At the ML-HSE level, Co2O3F (Cmcm) shows an estimated band gap of 0.41 eV.
According to ML-DD-RSH-CAM with spin-orbit coupling, InGeSiP (Pmn2₁) has an estimated band gap of 1.31 eV.
At the ML-HSE level, ZnCd₃In₈S₁₆ (R3) shows an estimated band gap of 1.84 eV.
According to ML-DD-r²SCANH with spin-orbit coupling, Cs₂CdSnTe₄ (C2) has an estimated band gap of 2.22 eV.
According to ML-HSE, Fe4SnPbI16 (C2/m) has an estimated band gap of 1.41 eV.
According to ML-HSE, C23H40N2O5 (P1) has an estimated band gap of 5.46 eV.
At the ML-G0W0 with spin-orbit coupling level, Sr₃Lu₂O₆ (I4/mmm) shows an estimated band gap of 4.68 eV.
At the ML-DD-r²SCANH with spin-orbit coupling level, Rb₂Ba₂O₃ (P2₁/c) shows an estimated band gap of 3.92 eV.